Surrogate-model predictions

* monoclinic HfO2, substitutional Sn on the Hf site next to one N atom in place of a host O atom: ML-estimated HSE06 (remark: shallow levels aren't counted) ε(+2/-1) measured down from the conduction band edge 3.95 eV